ML estimates for real and hypothetical materials:

Calculations on a neutral zirconium vacancy in hexagonal ZrAs (space group P63/mmc) (Zr-rich chemical potentials) with ML-r²SCAN yield a change in total magnetization of 0.01 Bohr magnetons. With ML-r²SCAN, we obtain for CaNd2Ni2Pt9 (space group P4/mmm) a reflectivity (450 nm) of 57.4 %. Calculations on MgAg3 (space group I4/mmm) with ML-r²SCAN yield an ε2 at 1 eV excluding the intraband (Drude) term of 11.7. With ML-r²SCAN, we obtain for monoclinic CsBa2TmSe2O8 (space group C2/c) (at 300 kelvin) a κph ∥ c of 1.25 W/(m·K).